All results below come from a machine-learned surrogate that estimates what the named method would give; none is a calculation or measurement. Some random noise has been added.

For reference, the ML-r2SCAN relaxed separation energy per unit area for Ag(001) bonded to MoB2(10-14) (rhombohedral MoB2 structure) with B at an areal density of 8.6 nm^-2 in between (remark: not checked against measurements) is 1.9 J/m².
The total neutral-cluster binding energy for a vacant site bordered by two P and two As in substitutional positions in Si (Fd-3m), according to ML-HSE06, is 6.96 eV.
Property: complex binding energy (sum of the two neutral formation energies minus that of the neutral pair); system: B substituting for Ge with the Sn-on-Ge substitution as its nearest neighbour in SiGe; ML-HSE06 value: about 0.16 eV.
For the work of separation (relaxed, with the impurity staying on whichever surface gives the lower energy) of Sn(100) deposited over B at 1.14 monolayer coverage on Co-ended CoSi(111) (FeSi structure) (remark: not checked against measurements), ML-r2SCAN yields 0.7 J/m².
If you need the interfacial work of separation (both surfaces relaxed, impurity retained by the one that binds it more strongly) for an overlayer of Ag(111) on W2C(111) (ζ-Fe2N structure) with 1/2 ML of O at the buried interface (remark: not checked against measurements), ML-r2SCAN gives 0.3 J/m2.
